Estimates, from a fitted model

# ML-estimated mean atomic volume [Å³]; ML-estimated room-temperature thermal conductivity [W/m·K]; ML-estimated formation enthalpy [eV/atom]; ML-estimated Debye temperature [K]; ML-estimated CTE [10⁻⁶/K]
Sn2Hg3I2 = 32 3.30 -0.27 108 27.3
NaYAs2H2CO7 = 12.7 1.51 -1.8 350 18.0
Mg3Zn8S11 = 20 6.0 -1.2 344 6.6
Pd0.08Ni0.92Si = 12.3 45.8 -0.45 477 12.0
P21/c Gd5C2I9 = 34 0.91 -1.4 145 20.2
GdGe2Fe = 18.1 5.1 -0.58 303 14.4
GeH3C3O7 = 11.6 2.81 -1.1 294 23.3
Eu2B5IO9 = 13.2 3.27 -2.8 390 12.3
P42/mnm MgSb1.75Ta0.25O6 = 11.1 20.7 -2.1 595 5.2
Fddd Ga0.3In0.7OF = 12.0 5.6 -2.4 414 10.3
Mg4SiAg16S14 = 20 0.326 -0.52 178 17.1
P21/c VH6C2IO3 = 12.0 1.38 -0.8 253 23.7
VBrF8 = 15.0 0.99 -2.0 197 31.9
P-1 Os3P9S2O9 = 16.4 6.7 -1.3 323 9.4
C2/m K3SiPd3 = 27 10.0 -0.29 186 27.8
Hf3Cd3KF20 = 15.5 1.40 -3.4 249 13.2
Zr0.98Sr0.02O2 = 11.5 6.3 -3.8 576 7.6
Cs2Mg2Be3Cl12 = 26 0.85 -2.1 209 30.2
RbCIO3F3 = 16.5 0.70 -1.5 182 35.4
CaGaH4O2F5 = 10.0 1.62 -2.4 398 17.7
AgBiW2Se8 = 24 0.96 -0.31 175 13.5
Pm-3m SrIn = 34 21.4 -0.51 188 20.8
Cs2TaAg3H4F6 = 16.0 0.72 -1.6 187 24.3
ScPtB = 13.8 20.0 -0.9 336 9.2